All results below come from a machine-learned surrogate that estimates what the named method would give; none is a calculation or measurement. Some random noise has been added.

ML-estimated r²SCAN | C at a site normally held by Si at the interface of TaC on SiGe (110) (remark: an idealized interface) | interface segregation energy (referenced to the dopant inside the semiconductor, negative if the best interface site attracts it) | -2.1 eV
The entry for an extra Ni atom between lattice sites where TiO2 meets Si (100) (remark: an idealized interface; a learned potential made the glass) records the ML-estimated r²SCAN segregation energy (negative when the best interface site is more stable than a site inside the semiconductor) as -0.24 eV.
ML-estimated r²SCAN | the Sc_i defect at an interface site in the HfOs/Si (110) stack (remark: an idealized interface) | dopant segregation energy (best interface site relative to the semiconductor interior, negative if the interface is preferred) | -1.8 eV
Note that the ML-estimated r²SCAN interfacial dopant segregation energy for an interface between Hf5Ge3 and Si (100) containing In on the Si sublattice (remark: an idealized interface) is -1.2 eV.
For the In0.9P0.1O1.6/Si (100) interface with one Au atom in an interstitial position (remark: an idealized interface; a learned potential made the glass), ML-estimated r²SCAN gives the interfacial segregation energy as -1.8 eV.
Modelling the Zn_i defect at the buried interface of ScAs (rock salt)-covered Si (100) (remark: an idealized interface) with ML-estimated r²SCAN, one finds that the interface segregation energy (referenced to the dopant inside the semiconductor, negative if the best interface site attracts it) is -1.5 eV.
Going by ML-estimated r²SCAN, the bulk-to-interface segregation energy for the EuSi2/Si (110) interface with one O atom in an interstitial position (remark: an idealized interface) should be -2.3 eV.
The value we adopt for the ML-estimated r²SCAN segregation energy (negative when the best interface site is more stable than a site inside the semiconductor) of an extra Cr atom between lattice sites at the Ni3Ge/Si (100) interface (remark: an idealized interface) is -1.75 eV.
Density functional theory with ML-estimated r²SCAN puts the energy of segregation (dopant at the optimal interface site minus dopant in the semiconductor) for P on a host lattice site at the interface of Si (111) with an overlayer of Ir2Si (remark: an idealized interface) at -0.7 eV.
Using ML-estimated r²SCAN, we find that the solute segregation energy (energy with the dopant at its preferred interface site less that with it in the semiconductor) for a single Sc interstitial located at the SiGe (100)/V3Si boundary (remark: an idealized interface) is -2.28 eV.
For N occupying one Si site at the junction of Pd3P and SiGe (100) (remark: an idealized interface), ML-estimated r²SCAN gives the segregation energy (final minus initial energy as the dopant leaves the semiconductor interior for the best interface site) as about -1.7 eV.
The ML-estimated r²SCAN bulk-to-interface transfer energy (dopant energy at the best interface site minus that in the semiconductor) for the Na interstitial at an interface site in the TiNi2Ga (relaxed from COD 1522461)/Si (100) stack (remark: an idealized interface) is -0.53 eV.
ML-estimated r²SCAN | Se occupying one Si site at the junction of CaAl2 and Si (111) (remark: an idealized interface) | energy of segregation (dopant at the optimal interface site minus dopant in the semiconductor) | about -2.2 eV
If ML-estimated r²SCAN is used for a single Al atom replacing Si at the interface of YZn on Si (100) (remark: an idealized interface), the resulting interface segregation energy (lowest-energy interface site minus semiconductor bulk site) is -1.6 eV.
We report the ML-estimated r²SCAN dopant segregation energy (positive if the dopant prefers the semiconductor interior to every interface site) for the Pd_i defect at the boundary between Si (111) and a film of Mo3Ga (relaxed from COD 4003990) (remark: an idealized interface) as -1.9 eV.
Using ML-estimated r²SCAN, we find that the bulk-to-interface transfer energy (dopant energy at the best interface site minus that in the semiconductor) for Te substituting for Si sitting between the Y film and the Si (110) surface (remark: an idealized interface) is -1.9 eV.
As for a single Zn atom replacing Si at the buried interface of HfSiO4-covered Si (100) (remark: an idealized interface; a learned potential made the glass), the bulk-to-interface transfer energy (dopant energy at the best interface site minus that in the semiconductor) with ML-estimated r²SCAN comes out at 0.17 eV.
